At the ML-DFT-r2SCAN level, Al₆VHo (space group P4/mmm) shows an interband imaginary permittivity ε″ at 0.5 eV of 52.

According to ML-DFT-r2SCAN, In₂IrCoLa₆ (space group I4/mmm) has an interband imaginary permittivity ε″ at 0.5 eV of 62.

According to ML-DFT-r2SCAN, AuIrSr₄ (space group P4/mmm) has an interband imaginary permittivity ε″ at 0.5 eV of 23.4.

At the ML-DFT-r2SCAN level, Ga₉Pt₂Nd₃ (space group Immm) shows an interband imaginary permittivity ε″ at 0.5 eV of 48.

At the ML-DFT-r2SCAN level, Li9Zn10Ga3Pt2 (space group Fm-3m) shows an interband imaginary permittivity ε″ at 0.5 eV of 106.

At the ML-DFT-r2SCAN level, IrY₂Si₃ (space group P2₁/c) shows an interband imaginary permittivity ε″ at 0.5 eV of 46.

According to ML-DFT-r2SCAN, Pd2CrAl (space group I4/mmm) has an interband imaginary permittivity ε″ at 0.5 eV of 43.2.

According to ML-DFT-r2SCAN, In₈AlNb₂Zr (space group P6/mmm) has an interband imaginary permittivity ε″ at 0.5 eV of 52.

At the ML-DFT-r2SCAN level, Ag₃AuY₂ (space group Pmm2) shows an interband imaginary permittivity ε″ at 0.5 eV of 76.

According to ML-DFT-r2SCAN, CeSbTe (space group I4/mmm) has an interband imaginary permittivity ε″ at 0.5 eV of 22.2.

According to ML-DFT-r2SCAN, GaTl₂NaSb₂ (space group I4̄m2) has an interband imaginary permittivity ε″ at 0.5 eV of 6.7.

At the ML-DFT-r2SCAN level, DyTa6S8 (space group R-3) shows an interband imaginary permittivity ε″ at 0.5 eV of 8.2.